crystal & functional & remark & energy of formation [eV atom⁻¹] \\
\hline
aluminum silicon strontium oxynitride glass (Al0.62Si0.35Sr0.03O1.146N0.342) & ML-DFT (r2SCAN) & a learned potential made the glass & -2.6 \\
silicon titanium strontium oxynitride glass (Si0.53Ti0.34Sr0.13O1.36N0.34) & ML-DFT (r2SCAN) & a learned potential made the glass & -2.6 \\
silicon lanthanum oxynitride glass (Si0.71La0.29O1.667N0.125) & ML-DFT (r2SCAN) & a learned potential made the glass & -3.0 \\
amorphous As26Si14Se60 & ML-r²SCAN+D3 & a learned potential made the glass & -0.2 \\
Si0.4Mg0.3Al0.3O1.55 glass & ML-DFT (r2SCAN) & a learned potential made the glass & -3.0 \\
amorphous Fe72Ta22Al6 oxynitride with 34% N & ML-DFT (r2SCAN) & a learned potential made the glass & -1.8 \\
amorphous Sr55Ge45 oxynitride with 25% N & ML-DFT (r2SCAN) & a learned potential made the glass & -2.2 \\
strontium silicon lanthanum oxynitride glass (Sr0.44Si0.35La0.21O0.728N0.485) & ML-DFT (r2SCAN) & a learned potential made the glass & -2.4 \\
amorphous S61Mg18Y11Sc10 oxide & ML-DFT (r2SCAN) & a learned potential made the glass & -2.6 \\
Te0.91Ge0.09 glass & ML-r²SCAN+D3 & a learned potential made the glass & 0.1 \\
amorphous As92Y8 oxide & ML-DFT (r2SCAN) & a learned potential made the glass & -1.9 \\
Se0.65S0.25Ge0.06Sb0.04 glass & ML-r²SCAN+D3 & a learned potential made the glass & 0.0 \\